Surrogate-model predictions

Ta2C(0001) [P-3m1] grown on GaN(0001)B [P6_3mc] by ML-estimated r²SCAN+rVV10 (remark: this method failed a lab check: work of separation) => work of separation 4.23 J/m²
P-4m2 Ga2AsP(112) [zincblende (110)] on Pm-3m CsCl(110) by ML-estimated r²SCAN+rVV10 => work of separation 0.3 J/m²
Pt2Si(100) [I4/mmm] grown on VIr3(100) [Pm-3m] by ML-estimated r²SCAN+rVV10 => work of separation 4.82 J/m²
Sr(111) in contact with LiTaO3(11−20) by ML-estimated r²SCAN+rVV10 (remark: this method failed a lab check: a work of adhesion's change between two substrates) => work of separation 1.42 J/m²
ScRh3(110) [Pm-3m] grown on TiH2(112) [I4/mmm] by ML-estimated r²SCAN+rVV10 => work of separation 3.59 J/m²
LuIr2(111) [Fd-3m] grown on CdTe(111)B [F-43m] by ML-estimated r²SCAN+rVV10 (remark: this method failed a lab check: work of separation) => work of separation 2.16 J/m²
LuPd(110) [Pm-3m] grown on Zr(10-10) [P6_3/mmc] by ML-estimated r²SCAN+rVV10 => work of separation 2.79 J/m²
Pt2B(0001) [P6_3/mmc] grown on Ti2N(110) [P4_2/mnm] by ML-estimated r²SCAN+rVV10 => work of separation 5.04 J/m²